Estimated by a model fitted to DFT

MgF$_2$(110) on top of HfSiO$_4$(101) / ML-predicted r2SCAN+rVV10 / work of separation W$_{sep}$ 0.77 J m-2
Pm-3m TiIr3(111) on Cmcm ScSi(010) / ML-predicted r2SCAN+rVV10 / work of separation W$_{sep}$ 3.58 J m-2
Pb(001)/CaTiO$_3$(001) / ML-predicted r2SCAN+rVV10 (remark: this method failed a lab check: a work of adhesion's change between two substrates) / work of separation W$_{sep}$ 0.4 J m-2
Al(110) on top of Pt$_2$Ge$_3$(100) / ML-predicted r2SCAN+rVV10 / work of separation W$_{sep}$ 2.83 J m-2